Estimates for ideal, clean interfaces

According to ML-estimated r²SCAN+rVV10, P-3m1 Ni2In3(0001) on Pa-3 PdAs2(111) has a work of separation per unit area of 2.22 J/m².

At the ML-estimated r²SCAN+rVV10 level, hexagonal NbB2 (0001) covered by orthorhombic NiSi (001) shows a work of separation per unit area of 4.4 J/m².

According to ML-estimated r²SCAN+rVV10, tetragonal CoPt (100) covered by cubic ScB12 (110) has a work of separation per unit area of 4.87 J/m².

According to ML-estimated r²SCAN+rVV10, the TiSi-ended Ti5Si3 (0001)–Be (0001) interface (remark: this method has passed no lab check, and failed one on pairs that react) has an interface separation energy of 3 J/m².

According to ML-estimated r²SCAN+rVV10, tetragonal Cs2HgO2 (110) covered by orthorhombic Ag3Sn (001) (remark: this method failed a lab check: work of separation) has a work of separation per unit area of 0.63 J/m².

According to ML-estimated r²SCAN+rVV10, the HfSiO4 (100)–K (110) interface (remark: this method failed a lab check: a work of adhesion's change between two substrates) has an interface separation energy of 0.69 J/m².

According to ML-estimated r²SCAN+rVV10, tetragonal NbPd3 (101) covered by cubic Ir (110) has a work of separation per unit area of 6.21 J/m².

According to ML-estimated r²SCAN+rVV10, Fm-3m Cs2TeCl6(110) on Pnma Sr3GeO(100) has a work of separation per unit area of 1.43 J/m².

According to ML-estimated r²SCAN+rVV10, tetragonal HgCdTe2 (112) [zincblende (110)] covered by SiC (110) (F-43m) has a work of separation per unit area of 1.12 J/m².

According to ML-estimated r²SCAN+rVV10, monoclinic NbSe3 (10-1) covered by hexagonal ZrB2 (11-20) has a work of separation per unit area of 1.32 J/m².

At the ML-estimated r²SCAN+rVV10 level, L12 Ni3Si (111) covered by bcc Cs (110) shows a work of separation per unit area of 1.17 J/m².

According to ML-estimated r²SCAN+rVV10, L21 Co2MnGe (111) covered by hexagonal NbN (10-10) has a work of separation per unit area of 3.04 J/m².

At the ML-estimated r²SCAN+rVV10 level, C2/c Nb2O5(100) on I4/mmm Li2CN2(101) shows a work of separation per unit area of 0.78 J/m².

At the ML-estimated r²SCAN+rVV10 level, cubic PbF2 (110) covered by orthorhombic Rh2S3 (100) shows a work of separation per unit area of 0.54 J/m².

At the ML-estimated r²SCAN+rVV10 level, fcc Cu (100) covered by tetragonal NbAs (101) shows a work of separation per unit area of 2.7 J/m².

At the ML-estimated r²SCAN+rVV10 level, cubic ZrIr3 (110) covered by α-W (111) shows a work of separation per unit area of 6.51 J/m².

At the ML-estimated r²SCAN+rVV10 level, tetragonal Mo2N (001) covered by face-centered cubic Ni (111) shows a work of separation per unit area of 3.78 J/m².

At the ML-estimated r²SCAN+rVV10 level, antifluorite K2S (110) covered by orthorhombic PtSi (011) (remark: this method failed a lab check: work of separation) shows a work of separation per unit area of 0.97 J/m².

At the ML-estimated r²SCAN+rVV10 level, P63/mmc NiSb(10-10) on Fmmm Cs2P3(100) (remark: this method failed a lab check: work of separation) shows a work of separation per unit area of 0.49 J/m².

At the ML-estimated r²SCAN+rVV10 level, fcc Cu (100) covered by CsCl-type TiRe (110) shows a work of separation per unit area of 4.47 J/m².

According to ML-estimated r²SCAN+rVV10, tetragonal ThOS (001) covered by cubic BaMoO3 (100) (remark: this method failed a lab check: work of separation) has a work of separation per unit area of 1.6 J/m².

According to ML-estimated r²SCAN+rVV10, TiSi2 (001) (Cmcm) covered by orthorhombic YGe (001) has a work of separation per unit area of 1.9 J/m².

At the ML-estimated r²SCAN+rVV10 level, Fm-3m Ag(100) on Fm-3m RbH(110) (remark: this method failed a lab check: work of separation) shows a work of separation per unit area of 0.78 J/m².

According to ML-estimated r²SCAN+rVV10, cubic TbHg (110) covered by hexagonal Ru (10-10) has a work of separation per unit area of 3.7 J/m².

At the ML-estimated r²SCAN+rVV10 level, cubic CoGa (110) covered by L12 ThRh3 (111) shows a work of separation per unit area of 3.47 J/m².

According to ML-estimated r²SCAN+rVV10, orthorhombic Y3TaO7 (010) covered by t-HfO2 (001) has a work of separation per unit area of 1.9 J/m².

At the ML-estimated r²SCAN+rVV10 level, orthorhombic Cu2GeTe3 (121) covered by body-centered cubic V (100) shows a work of separation per unit area of 3.01 J/m².

At the ML-estimated r²SCAN+rVV10 level, orthorhombic Gd3NbO7 (010) covered by cubic LuRh2 (100) (remark: this method failed a lab check: work of separation) shows a work of separation per unit area of 2.13 J/m².

At the ML-estimated r²SCAN+rVV10 level, P63/mmc Nb2AlC(0001) on R-3 La4Ti3O12(0001) (remark: this method failed a lab check: work of separation) shows a work of separation per unit area of 1.79 J/m².

According to ML-estimated r²SCAN+rVV10, the tetragonal zirconia-type ZrO2 (101)–Fe (110) interface (remark: this method failed a lab check: a work of adhesion's change between two substrates) has an interface separation energy of 1.78 J/m².

At the ML-estimated r²SCAN+rVV10 level, half-Heusler TmNiSb (110) covered by orthorhombic CdP2 (100) shows a work of separation per unit area of 1.36 J/m².

According to ML-estimated r²SCAN+rVV10, rhombohedral B13C2 (01-12) covered by cubic ScAl3 (111) has a work of separation per unit area of 3.58 J/m².